Estimated by a model fitted to DFT

1. 4H-SiC, +2 state of interstitial Zr: surrogate HSE06 migration barrier 2.35 eV
2. monoclinic HfO2 (P21/c), S on the O site paired with a Cr interstitial: ML-estimated HSE06 binding energy of the pair in charge state -1 0.62 eV